Estimated by a model fitted to DFT

the fcc Pb(110)/cuprite Cu<sub>2</sub>O(110) interface was studied in ML-predicted r2SCAN+rVV10 (remark: this method failed a lab check: work of separation), where its W<sub>sep</sub> equals 1.49 J/m^2.
Within ML-predicted r2SCAN+rVV10, the hexagonal WC(10-11)/cubic ScSb(100) interface is found to have a W<sub>sep</sub> of 2.27 J/m^2.
Cmcm ScGe2(010) on I-4 Zr3Te(110) was studied in ML-predicted r2SCAN+rVV10, where its W<sub>sep</sub> equals 4.29 J/m^2.
the cubic NiMnSb(111)/monoclinic YTaO<sub>4</sub>(010) interface was studied in ML-predicted r2SCAN+rVV10 (remark: this method failed a lab check: work of separation), where its W<sub>sep</sub> equals 1.36 J/m^2.
Within ML-predicted r2SCAN+rVV10, the cubic Ge(100)/rhombohedral KHoS<sub>2</sub>(0001) interface is found to have a W<sub>sep</sub> of 0.31 J/m^2.
Pm-3m PdCu3(110) on Fm-3m Au(110) was studied in ML-predicted r2SCAN+rVV10, where its W<sub>sep</sub> equals 2.91 J/m^2.
Within ML-predicted r2SCAN+rVV10, the rock-salt ThSe(100)/zinc-blende AlSb(100) interface (remark: this method failed a lab check: work of separation) is found to have a W<sub>sep</sub> of 1.27 J/m^2.
Within ML-predicted r2SCAN+rVV10, the tetragonal Hf<sub>3</sub>Te<sub>2</sub>(001)/monoclinic TaSb<sub>2</sub>(10-1) interface is found to have a W<sub>sep</sub> of 0.4 J/m^2.
Fm-3m Ir2P(110) on Pm-3m ThRh3(111) was studied in ML-predicted r2SCAN+rVV10, where its W<sub>sep</sub> equals 3.79 J/m^2.
Within ML-predicted r2SCAN+rVV10, the tetragonal Fe<sub>2</sub>B(101)/hexagonal Pd<sub>2</sub>Si(10-10) interface is found to have a W<sub>sep</sub> of 3.51 J/m^2.
the tetragonal Ti<sub>2</sub>N(110)/tetragonal NbP(103) interface was studied in ML-predicted r2SCAN+rVV10, where its W<sub>sep</sub> equals 3.72 J/m^2.
the fcc Rh(110)/orthorhombic Sn<sub>2</sub>S<sub>3</sub>(001) interface was studied in ML-predicted r2SCAN+rVV10 (remark: this method failed a lab check: work of separation), where its W<sub>sep</sub> equals 2.25 J/m^2.
the ε-ZnO<sub>2</sub>H<sub>2</sub>(001)/antifluorite Na<sub>2</sub>Te(110) interface was studied in ML-predicted r2SCAN+rVV10, where its W<sub>sep</sub> equals 0.9 J/m^2.
the AlB2-type YSi<sub>2</sub>(10-10)/orthorhombic BaZnF<sub>4</sub>(010) interface was studied in ML-predicted r2SCAN+rVV10 (remark: this method failed a lab check: work of separation), where its W<sub>sep</sub> equals 0.43 J/m^2.
Within ML-predicted r2SCAN+rVV10, the cubic SrMg(110)/tetragonal W<sub>5</sub>Si<sub>3</sub>(110) interface is found to have a W<sub>sep</sub> of 2.3 J/m^2.
Within ML-predicted r2SCAN+rVV10, the tetragonal CoPt(100)/trigonal Ti<sub>2</sub>O(01-11) interface is found to have a W<sub>sep</sub> of 4.33 J/m^2.
the trigonal Ag<sub>2</sub>F(10-10)/fcc Au(100) interface was studied in ML-predicted r2SCAN+rVV10, where its W<sub>sep</sub> equals 1.79 J/m^2.
the monoclinic ScTaO<sub>4</sub>(110)/rhombohedral NaInS<sub>2</sub>(10-14) interface was studied in ML-predicted r2SCAN+rVV10, where its W<sub>sep</sub> equals 0.82 J/m^2.
the bcc Nb(110)/tetragonal CuInS<sub>2</sub>(101) interface was studied in ML-predicted r2SCAN+rVV10 (remark: this method failed a lab check: work of separation), where its W<sub>sep</sub> equals 2.86 J/m^2.
the orthorhombic MoP<sub>2</sub>(010)/scheelite CaWO<sub>4</sub>(001) interface was studied in ML-predicted r2SCAN+rVV10 (remark: this method failed a lab check: work of separation), where its W<sub>sep</sub> equals 0.28 J/m^2.
Within ML-predicted r2SCAN+rVV10, Fm-3m Pt(100) on Pnma Ru4Si3(001) is found to have a W<sub>sep</sub> of 4.38 J/m^2.
Within ML-predicted r2SCAN+rVV10, Fd-3m LaRu2(111) on P-3m1 Cs2PtC2(11-20) (remark: this method failed a lab check: work of separation) is found to have a W<sub>sep</sub> of 1.22 J/m^2.
Within ML-predicted r2SCAN+rVV10, the trigonal CaCd<sub>2</sub>P<sub>2</sub>(10-11)/rhombohedral Y<sub>6</sub>WO<sub>12</sub>(11-20) interface is found to have a W<sub>sep</sub> of 0.91 J/m^2.
Within ML-predicted r2SCAN+rVV10, R-3m Sb2Te3(0001) on P4/nmm SrTiN2(001) is found to have a W<sub>sep</sub> of 0.6 J/m^2.